Estimates, from a fitted model

For each compound: ML-estimated electronic dielectric constant; ML-estimated bulk modulus [GPa]; ML-estimated melting point [K]; ML-estimated fundamental band gap [eV]
R32 BaGa$_2$La$_2$O$_7$ | 4.07, 123, 1800, 4.5
gold(I) fluoride | 4.57, 28.6, 580, 2.4
AsF3 | 2.27, 9.1, 300, 6.2
SrNd$_6$Fe$_2$Bi$_2$O$_{16}$ | 5.3, 140, 1800, 2.1
Nd$_2$LuCoAgO$_6$ | 4.79, 135, 1800, 2.1
RbAl(OH$_2$)$_4$ | 2.27, 20.2, 540, 6.0
Fe$_{2.304}$Al$_{0.256}$Y$_{0.26}$O$_4$ | 5.6, 195, 1700, 2.0
cesium selenide | 3.83, 13.8, 920, 3.3
Pb$_{0.12}$Sn$_{0.88}$Te | 45.4, 39.8, 1000, 0.13
Cu$_{0.8}$Mg$_{0.2}$Re$_2$O$_8$ | 3.62, 29.9, 940, 2.5
C2/m FeGeSe3 | 9.2, 36.7, 1000, 1.2
Rb$_4$HfTe$_4$ | 3.99, 12.9, 1100, 2.4
Fm-3m Ga0.658Fe0.282O | 4.27, 178, 1800, 2.2
TbTlO$_3$ | 4.87, 150, 1800, 2.4
Ba$_2$Pr$_{12}$Mg$_2$O$_{22}$ | 4.37, 128, 2100, 4.5
CdAgAsSe4 | 8.1, 31.8, 800, 1.5
yttrium(III) telluride | 8.9, 39.1, 1800, 1.1
PbSe$_{0.8}$S$_{0.2}$ | 21.2, 52, 1300, 0.24
K$_3$AlFe$_2$F$_{10}$ | 1.98, 67, 1200, 4.6
BrZn | 4.16, 18.8, 640, 3.5
Gd$_2$TiMnO$_6$ | 4.84, 161, 2100, 2.1
BaSrSn | 15.1, 25.6, 1500, 0.71
Ag$_6$Ge$_3$Mn$_5$Se$_{12}$Te$_2$ | 8.2, 45.7, 1000, 1.4
MgNiGe$_3$C$_2$ | 10.7, 95, 1100, 1.1